Fe3Cu on amorphous ZrO2 with 4.5 O/nm² between them by ML-r²SCAN (remark: a learned potential made the glass; this method failed a lab check) => eWF 4.64 eV
crystalline Re3Y electrode on Al2O3 by ML-r²SCAN (remark: a learned potential made the glass; this method failed a lab check) => eWF 3.59 eV
orthorhombic ZrCrGe2 (Pbam, no. 55) by ML-GGA-PBEsol => bulk modulus 160 GPa
orthorhombic Ca2Nb2O7 (Cmcm, no. 63) by ML-r²SCAN => effective mass of electrons 0.96 m0